Values estimated by a neural network for real and hypothetical materials (not simulated directly)

formula & symmetry & method & remark & result \\
\hline
Rb$_2$InTeP$_2$S$_{12}$ & P2$_1$/m & ML-r2SCAN+rVV10 & - & electron effective mass 5.4 m_e \\
SrV$_{15}$Bi$_2$RhO & P-3m1 & ML-DFT-r2SCAN & - & bulk modulus 110 GPa \\
BaLaMnFeO$_6$ & R3 & ML-DFT-r2SCAN & - & formation energy -2.68 eV/atom \\
a-(Nb$_2$O$_5$)$_{0.91}$(Ga$_2$O$_3$)$_{0.05}$(Bi$_2$O$_3$)$_{0.04}$ & - & ML-r2SCAN+rVV10 & a learned potential made the glass & formation energy -2.77 eV/atom \\